Compound & Symmetry & Theory & Result \\
\hline
La2Rh2SnC & I4mm & ML-r²SCAN & bulk modulus 96 GPa \\
GaFe$_{4}$Al$_{8}$ & No. 139 & ML-r²SCAN & solar absorptance of an opaque sample 43.4 % \\
TlKI4 & I-4 & ML-r2SCAN + spin-orbit coupling & E$_{g}$ (r2SCAN+SOC) 1.23 eV \\
Ba$_{2}$Pt$_{6}$HfP & No. 166 & ML-r²SCAN & E-modulus 100 GPa \\